Learned estimates of DFT results for real and hypothetical materials:

When Sc2Si3Ir (#166) is calculated with ML-r2SCAN, the bulk modulus B is 136 GPa. When HfPdGa2 (Cmcm) is calculated with ML-r2SCAN, the modulus of elasticity is 164 GPa. When LiCa3RuO6 (R-3c) is calculated with ML-r²SCAN+U and HSE06, the linear birefringence is 0.029. We ran ML-r2SCAN on the Ca-Co-Zn compound CaCo4Zn8 (#139) and found that its intensity reflection coefficient at 650 nm is 55.5 %. When the Ti-Pt-Pb compound Ti6PtPb (#53) is calculated with ML-r2SCAN, the formation enthalpy with spin-orbit coupling is -0.38 eV/atom. When Ba2CrSO6 (#139) is calculated with ML-r²SCAN+U, the pressure derivative of the band gap is -41 meV/GPa. When Ca3BrCl5 (#65) is calculated with ML-r²SCAN+rVV10, the hole effective mass along the c axis is 1.61 m₀. When Hf2N2S (Immm) is calculated with ML-r2SCAN, the ωLO,max is 733 cm⁻¹.